According to ML-r2SCAN+rVV10, an Y2C(0001)/Be(10-10) junction, coincidence cell 2 (remark: this method failed a lab check) has a work of separation per unit area of 2.64 J/m2.
At the ML-DFT-r2SCAN level, Pt3Ni on amorphous ZrO2 (remark: a learned potential made the glass; this method failed a lab check) shows a WF_eff of 4.99 eV.